triclinic Sr4Hf3SnO12 (space group P-1), Cl incorporated on the O sublattice, in the growth environment that most promotes this defect by ML-r2SCAN with HSE06 band edges (remark: further charges may be stable) => defect formation energy at mid-gap 2.1 eV
MoTe2 monolayer in contact with TaSe2 by ML-r2SCAN+rVV10 => unrelaxed separation energy per unit area 0.3 J m⁻²
trigonal CaRuMg4 (space group P-3m1), (10-11) face by ML-DFT (r2SCAN) => WF 3.0 eV
orthorhombic Cs5PS4F2 (space group Amm2) by ML-hybrid DFT (HSE06) => predicted energy gap 3.8 eV
rhombohedral FeMoCa2 (space group R-3m), (11-26) face by ML-RPBE => DFT (RPBE) adsorption energy for O* -2.4 eV
rhombohedral Y4HfN5 (space group R-3m), (01-12) face by ML-DFT (r2SCAN) => WF 2.1 eV
Lu2Ga4O9 (space group P63/mcm), temperature: 300 by ML-DFT (r2SCAN) => direction-averaged phonon thermal conductivity of the isotopically pure crystal at 300 K from the Boltzmann transport equation with r2SCAN 7 W/m·K
hexagonal Y4CaI (space group P-6m2) by ML-DFT (r2SCAN) => elastic shear modulus 23 GPa
HfTiAu6 (space group C2/m) by ML-DFT (r2SCAN) => unscreened plasma frequency 3.7 eV
tetragonal KAl3As2Te2 (space group P-4m2), K_Al + Al_K antisite pair, charge: 0 by ML-DFT (r2SCAN) => formation energy of a close antisite pair 2.9 eV
tetragonal Tb4RhIn (space group P4/mmm), (113) face by ML-DFT (r2SCAN) => WF 3.3 eV
monoclinic Ag2Al2TeSe3 (space group C2), H at an interstitial site, in the growth environment that most promotes this defect by ML-r2SCAN+rVV10 with HSE06 band edges (remark: further charges may be stable) => defect formation energy at mid-gap 1.7 eV
orthorhombic Y6AlNiSb (space group Immm) by ML-DFT (r2SCAN) => bulk modulus K 58 GPa
monoclinic Sr3In4GeSe11 (space group P2_1) by ML-r2SCAN+rVV10 => effective mass of electrons 0.3 m0
monoclinic Ba2PN3 (space group C2/c), neutral Ba monovacancy, in the barium-rich limit by ML-DFT (r2SCAN) => ΔE_f 4.9 eV
tetragonal LaGaSi (space group I4_1md), (100) face by ML-DFT (r2SCAN) => WF 3.6 eV
tetragonal RbKSr2Bi2 (space group P4mm), (110) face, from the bulk band edges by ML-hybrid DFT (HSE06) => ionization potential (IP) 3.0 eV
amorphous ZrO2 with a crystalline ScNbN2 metal gate by ML-DFT (r2SCAN) (remark: a learned potential made the glass; this method failed a lab check) => effective metal work function 3.6 eV
MoSSe monolayer (S side down) in contact with Cu3Au(111) by ML-r2SCAN+rVV10 with HSE06 band edges (remark: this method failed a lab check) => electron barrier height 0.4 eV
hexagonal ZrPt3 (space group P6_3/mmc) by ML-DFT (r2SCAN) => bulk modulus K 242 GPa
Gd2O2Se (space group P-3m1), neutral Gd vacancy, Gd-rich by ML-DFT (r2SCAN) => ΔE_f 10.9 eV
hexagonal SnIrGa (space group P-62m) by ML-DFT (r2SCAN) => heat of formation -0.3 eV/atom
ZnxCd1−xSe (x = 0.1875)/InxAl1−xAs (x = 0.8125) heterojunction on a (110) AlSb substrate by ML-HSE06 + spin-orbit coupling (remark: this method failed a lab check) => conduction band lineup (In0.8125Al0.1875As measured from Zn0.1875Cd0.8125Se) -0.2 eV
tetragonal MgFe3Cr8O16 (space group P-4m2) by ML-HSEsol => ε_inf 4.6